Rough figures, taken from calculations and perturbed at random.

This section concerns the B–vacancy pair (BC–VC) in diamond (carbon) (remark: B_C–v_C(-3) may not be converged), whose binding energy (positive if they attract) (Fermi level at the conduction band's bottom) in approximate DFT-HSE06 is about -0.90 eV.
The entry for Pm-3m LaZn(100) on P4/nmm BiOF(001) (remark: this method failed a lab check: work of separation) records the approximate r2SCAN+rVV10 work of separation as 1.60 J/m².
Based on approximate DFT-r2SCAN, the migration barrier (in all three dimensions) for diffusion of Mo-site Mg via Mo vacancies in bcc molybdenum (No. 229) is estimated at about 1.9 eV.
At the approximate r2SCAN+rVV10 level, the unrelaxed work of separation for the 1L WSSe (S side down)/NbN(100) interface is 1.45 J/m².
Result for a missing In atom (VIn) in zinc-blende indium phosphide (No. 216) (remark: v_In can rearrange into a lower defect), approximate DFT-r2SCAN level, transition level above valence band (-1/-2): 0.1 eV.
The table lists the approximate DFT-HSE06 transition level below conduction band (-3/-4) for a pair made of a substitutional Zr impurity at the La site and a missing La atom (ZrLa–VLa) in hexagonal lanthanum oxide (remark: the host may rearrange around Zr_La–v_La(-4); Zr_La–v_La(-4) may not be converged) as about -0.17 eV.
Estimated migration barrier (in all three dimensions) for H interstitial migration in zinc-blende boron arsenide (No. 216, q=+1) (approximate DFT-HSE06): 1.20 eV.
Approximate DFT-r2SCAN predicts the binding energy (positive if they attract) (P_Si(+1) + O_i(0) → P_Si–O_i(+1)) for a pair made of a substitutional P impurity at the Si site and O at an interstitial site (P_Si–O_i) in zinc-blende SiGe (ordered alloy structure) (remark: P_Si–O_i(+1) can rearrange into a lower defect; P_Si(+1) can rearrange into a lower defect) to be about 0.38 eV.
According to approximate DFT-HSE06, the segregation energy (from the interior of GaAs) for Si in place of Ga or In at the interface of In0.25Ga0.75As on GaAs(001) (1.56×10¹⁴ per cm²) equals about -0.01 eV.
For reference, the approximate DFT-r2SCAN energy relative to the main interface site (in place of Ga, in the fifth atomic layer of GaN) for Ga- or In-site Fe at the In0.25Ga0.75N-on-GaN(0001) interface (2.85×10¹⁴/cm²) (remark: a nearly equal site gives another shift) is about 0.05 eV.
